Calculated results with some random noise added

approximate HSE06 hybrid DFT predicts that P on Si's site next to P on Si's site in beta-Si3N4 (space group P63/m) (remark: some electrons of P_Si–P_Si(-4) may be the host's own; P_Si–P_Si(-4) may not be converged; some electrons of P_Si(-3) may be the host's own) has a binding energy (positive if they attract) (P_Si(-3) + P_Si(-1) → P_Si–P_Si(-4)) of -0.2 eV.

approximate HSE06 hybrid DFT gives the (O$_{F}$–H$_{i}$) defect complex in fluorite CaF$_2$ a binding energy (positive if they attract) (O_F(0) + H_i(+1) → O_F–H_i(+1)) of 0.73 eV.

approximate HSE06 hybrid DFT gives the (In$_{Ga}$–Ti$_{Ga}$) defect complex in β-Ga$_2$O$_3$ (space group C2/m) a binding energy (positive if they attract) (between neutral defects) of -0.5 eV.

approximate HSE06 hybrid DFT predicts that the (Sr$_{Hf}$–H$_{i}$) defect complex in monoclinic HfO$_2$ has a binding energy (positive if they attract) (Sr_Hf(-2) + H_i(+1) → Sr_Hf–H_i(-1)) of 0.9 eV.

approximate HSE06 hybrid DFT predicts that the (Al$_{Zn}$–H$_{i}$) defect complex in ZnO has a binding energy (positive if they attract) (Fermi level at the conduction band's bottom) of -0.58 eV.

approximate HSE06 hybrid DFT predicts that C on Al's site next to a vacancy of Al in alpha-Al2O3 (space group R-3c) (remark: the host may rearrange around v_Al(+1); v_Al can rearrange into a lower defect) has a binding energy (positive if they attract) (C_Al(+1) + v_Al(+1) → C_Al–v_Al(+2)) of 1.24 eV.

approximate HSE06 hybrid DFT predicts that the (Bi$_{Si}$–C$_{Si}$) defect complex in Si has a binding energy (positive if they attract) (Bi_Si(+1) + C_Si(0) → Bi_Si–C_Si(+1)) of 0.17 eV.

approximate HSE06 hybrid DFT predicts that the (Ga$_{As}$–Li$_{i}$) defect complex in GaAs has a binding energy (positive if they attract) (Ga_As(-1) + Li_i(+1) → Ga_As–Li_i(0)) of 0.77 eV.

approximate HSE06 hybrid DFT gives the (Na$_{Zn}$–Na$_{Zn}$) defect complex in zinc-blende ZnS (space group F-43m) a binding energy (positive if they attract) (between neutral defects) of 2.06 eV.

approximate HSE06 hybrid DFT gives the (As$_{Ge}$–N$_{Ge}$) defect complex in Ge a binding energy (positive if they attract) (As_Ge(+1) + N_Ge(-1) → As_Ge–N_Ge(0)) of 1.39 eV.

approximate HSE06 hybrid DFT gives Sr on Hf's site next to interstitial H in HfZrO4 (space group Pc) (an ordered alloy) a binding energy (positive if they attract) (between neutral defects) of 4.18 eV.

approximate HSE06 hybrid DFT gives N on Te's site next to P on Te's site in ZnTe (space group F-43m) a binding energy (positive if they attract) (between neutral defects) of -0.08 eV.

approximate HSE06 hybrid DFT predicts that Ga on Si's site next to S on O's site in alpha-quartz SiO2 (space group P3221) has a binding energy (positive if they attract) (Ga_Si(0) + S_O(+1) → Ga_Si–S_O(+1)) of 2.36 eV.

approximate HSE06 hybrid DFT gives the (F$_{O}$–Mo$_{In}$) defect complex in bixbyite In$_2$O$_3$ a binding energy (positive if they attract) (Fermi level at the conduction band's bottom) of -0.2 eV.

approximate HSE06 hybrid DFT gives a vacancy of O next to a vacancy of O in Si2N2O (space group Cmc21) a binding energy (positive if they attract) (v_O(0) + v_O(0) → v_O–v_O(0)) of 0.41 eV.

approximate HSE06 hybrid DFT gives the (Si$_{La}$–Si$_{La}$) defect complex in A-type La$_2$O$_3$ (remark: the host may rearrange around Si_La–Si_La(-2)) a binding energy (positive if they attract) (Si_La(-1) + Si_La(-1) → Si_La–Si_La(-2)) of 1.15 eV.

approximate HSE06 hybrid DFT predicts that the (F$_{N}$–In$_{Ga}$) defect complex in GaN has a binding energy (positive if they attract) (F_N(0) + In_Ga(0) → F_N–In_Ga(0)) of 0.5 eV.

approximate HSE06 hybrid DFT predicts that the (Cl$_{O}$–Mg$_{Cu}$) defect complex in cuprite (Cu$_2$O) (remark: Cl_O–Mg_Cu can rearrange into a lower defect) has a binding energy (positive if they attract) (Cl_O(+1) + Mg_Cu(+1) → Cl_O–Mg_Cu(+2)) of -0.04 eV.

approximate HSE06 hybrid DFT predicts that Y on Zr's site next to Y on Zr's site in ZrSiO4 (space group I41/amd) has a binding energy (positive if they attract) (between neutral defects) of 0.48 eV.

approximate HSE06 hybrid DFT gives the (C$_{N}$–C$_{N}$) defect complex in AlN a binding energy (positive if they attract) (between neutral defects) of 0.71 eV.

approximate HSE06 hybrid DFT predicts that the (As$_{Te}$–V$_{Cd}$) defect complex in CdTe (remark: As_Te–v_Cd(+2) can rearrange into a lower defect; As_Te–v_Cd can rearrange into a lower defect; the host may rearrange around As_Te(+1)) has a binding energy (positive if they attract) (As_Te(+1) + v_Cd(0) + h⁺ → As_Te–v_Cd(+2)) of 1.96 eV.

approximate HSE06 hybrid DFT gives Al on Ga's site next to Al on Ga's site in InGaZnO4 (space group P2/m) (an ordered alloy) a binding energy (positive if they attract) (Fermi level at the valence band's top) of -0.19 eV.

approximate HSE06 hybrid DFT predicts that N on O's site next to interstitial H in cubic Sc2O3 (space group Ia-3) has a binding energy (positive if they attract) (N_O(+2) + H_i(+1) → N_O–H_i(+3)) of -0.03 eV.

approximate HSE06 hybrid DFT predicts that the (N$_{O}$–V$_{O}$) defect complex in hexagonal GeO$_2$ (remark: N_O–v_O(-1) has rearranged away from the named sites) has a binding energy (positive if they attract) (N_O(-1) + v_O(0) → N_O–v_O(-1)) of 0.84 eV.

approximate HSE06 hybrid DFT gives F on O's site next to Si on Zr's site in monoclinic ZrO2 (space group P21/c) a binding energy (positive if they attract) (F_O(+1) + Si_Zr(0) → F_O–Si_Zr(+1)) of 0.48 eV.

approximate HSE06 hybrid DFT gives the (C$_{Si}$–N$_{i}$) defect complex in 4H-SiC (remark: C_Si–N_i(+1) can rearrange into a lower defect; the host may rearrange around C_Si–N_i(+1); C_Si–N_i can rearrange into a lower defect; N_i can rearrange into a lower defect) a binding energy (positive if they attract) (C_Si(0) + N_i(+1) → C_Si–N_i(+1)) of 2.61 eV.

approximate HSE06 hybrid DFT predicts that Ta on Sn's site next to a vacancy of O in rutile SnO2 (space group P42/mnm) has a binding energy (positive if they attract) (Ta_Sn(+1) + v_O(+2) → Ta_Sn–v_O(+3)) of -0.64 eV.

approximate HSE06 hybrid DFT gives the (Sc$_{Ti}$–Sc$_{Ti}$) defect complex in tetragonal SrTiO$_3$ (space group I4/mcm) (remark: sensitive to the host's soft mode; the perfect host can distort, which the reference lacks) a binding energy (positive if they attract) (Fermi level at mid-gap) of -0.32 eV.

approximate HSE06 hybrid DFT predicts that the (Si$_{B}$–Si$_{B}$) defect complex in cubic BN has a binding energy (positive if they attract) (Fermi level at the valence band's top) of -0.65 eV.

approximate HSE06 hybrid DFT predicts that the (V$_{Se}$–V$_{Se}$) defect complex in ZnSe has a binding energy (positive if they attract) (between neutral defects) of 0.38 eV.